Output of a DFT surrogate for real and hypothetical materials

We ran ML-r²SCAN on trigonal Ag3Cu12LaPt4 in P3m1, no. 156 and found that its Drude plasma energy ħΩ_p is 4.07 eV. When trigonal Ag2Ga3Y in P-3m1, no. 164 is calculated with ML-r²SCAN, the Drude plasma energy ħΩ_p is 5.02 eV. When rhombohedral Ca3Mg2Ni7 in R-3m, no. 166 is calculated with ML-r²SCAN, the Drude plasma energy ħΩ_p is 3.00 eV. We ran ML-r²SCAN on tetragonal In2Mg9Zr in P4/mmm, no. 123 and found that its Drude plasma energy ħΩ_p is 4.08 eV.